Q: What does ML-DFT (r2SCAN) give for Bi and Ca on each other's sites in CaBi2Ta2O9 in I4/mmm (charge: 0)?
A: The energy to exchange two nearby atoms is 0.3 eV.

Task: estimate the ML-r2SCAN+U result for paired Cs-on-Pu and Pu-on-Cs antisites in cesium plutonium oxide Cs2Pu3O6 in C2/m (charge: 0).
Answer: energy to exchange two nearby atoms 2.8 eV

Q: What does ML-r2SCAN+rVV10 give for Hg and Fr on each other's sites in Fr10Hg3Cl16 in I4/m (charge: 0)?
A: The energy to exchange two nearby atoms is 1.7 eV.

Q: What does ML-r2SCAN+rVV10 give for paired Ce-on-Te and Te-on-Ce antisites in cerium telluride Ce2Te in P-3m1 (charge: 0)?
A: The energy to exchange two nearby atoms is 3.7 eV.

Task: estimate the ML-DFT (r2SCAN) result for paired Br-on-H and H-on-Br antisites in C14H15Br2NO in P-1 (charge: 0).
Answer: energy to exchange two nearby atoms 2.6 eV

Task: estimate the ML-DFT (r2SCAN) result for paired Pd-on-Sr and Sr-on-Pd antisites in strontium palladium silicide SrPdSi3 in I4mm (charge: 0).
Answer: energy to exchange two nearby atoms 3.5 eV

Q: What does ML-DFT (r2SCAN) give for paired Pd-on-Sr and Sr-on-Pd antisites in strontium palladium germanide SrPdGe in P6_3/mmc (charge: 0)?
A: The energy to exchange two nearby atoms is 3.9 eV.

Q: What does ML-DFT (r2SCAN) give for S and La on each other's sites in La4NiS7 in C2/m (charge: 0)?
A: The energy to exchange two nearby atoms is 4.4 eV.

Q: What does ML-DFT (r2SCAN) give for paired Zn-on-Zr and Zr-on-Zn antisites in zinc zirconium fluoride ZnZr2F10 in C2/c (charge: 0)?
A: The energy to exchange two nearby atoms is 1.3 eV.

Task: estimate the ML-DFT (r2SCAN) result for F and P on each other's sites in ZrP2O6F2 in P-3m1 (charge: 0).
Answer: energy to exchange two nearby atoms 9.1 eV

Task: estimate the ML-DFT (r2SCAN) result for paired Ge-on-Mn and Mn-on-Ge antisites in gold manganese germanide AuMn6Ge6 in P6/mmm (charge: 0).
Answer: energy to exchange two nearby atoms 1.9 eV

Q: What does ML-DFT (r2SCAN) give for paired Hg-on-Sr and Sr-on-Hg antisites in strontium mercury tin oxide Sr15HgSn8O32 in Pm (charge: 0)?
A: The energy to exchange two nearby atoms is 1.5 eV.

Q: What does ML-DFT (r2SCAN) give for paired Cd-on-Ta and Ta-on-Cd antisites in cadmium tantalum oxide CdTa2O6 in P-31m (charge: 0)?
A: The energy to exchange two nearby atoms is 2.7 eV.

Q: What does ML-DFT (r2SCAN) give for Co and Mg on each other's sites in Mg15Co in P-6m2 (charge: 0)?
A: The energy to exchange two nearby atoms is 0.2 eV.

Task: estimate the ML-DFT (r2SCAN) result for Co and La on each other's sites in La4CoCd in F-43m (charge: 0).
Answer: energy to exchange two nearby atoms 2.6 eV

Q: What does ML-DFT (r2SCAN) give for paired As-on-Cr and Cr-on-As antisites in AsCr4S8 in F-43m (charge: 0)?
A: The energy to exchange two nearby atoms is 1.5 eV.